Predictions of a model fitted to DFT for materials that may not exist (not calculations):

1. amorphous Sn0.9Zn0.1O1.9: ML-r2SCAN with HSE06's shift (remark: a learned potential made the glass; this method failed a lab check) estimated optical gap E_opt from Tauc extrapolation 2.14 eV
2. amorphous Ti37Hf35Al28 oxide: ML-r2SCAN with HSE06's shift (remark: a learned potential made the glass; this method failed a lab check) estimated optical gap E_opt from Tauc extrapolation 4.26 eV
3. amorphous Te0.61Ti0.33Al0.06O1.97: ML-r2SCAN with HSE06's shift (remark: a learned potential made the glass; this method failed a lab check) estimated optical gap E_opt from Tauc extrapolation 3.61 eV
4. amorphous Al41Hf35Si24 oxide: ML-r2SCAN with HSE06's shift (remark: a learned potential made the glass; this method failed a lab check) estimated optical gap E_opt from Tauc extrapolation 5.95 eV
5. amorphous S25Si17Te32Zn26: ML-r2SCAN with HSE06's shift (remark: a learned potential made the glass; this method failed a lab check) estimated optical gap E_opt from Tauc extrapolation 1.51 eV
6. amorphous Si0.61Mg0.39OxNy (N/(N+O) = 0.41): ML-r2SCAN with HSE06's shift (remark: a learned potential made the glass; this method failed a lab check) estimated optical gap E_opt from Tauc extrapolation 5.04 eV
7. amorphous Sc52La32Si16 oxide: ML-r2SCAN with HSE06's shift (remark: a learned potential made the glass; this method failed a lab check) estimated optical gap E_opt from Tauc extrapolation 5.56 eV
8. amorphous Ge0.62Sc0.28Ca0.1OxNy (N/(N+O) = 0.14): ML-r2SCAN with HSE06's shift (remark: a learned potential made the glass; this method failed a lab check) estimated optical gap E_opt from Tauc extrapolation 4.21 eV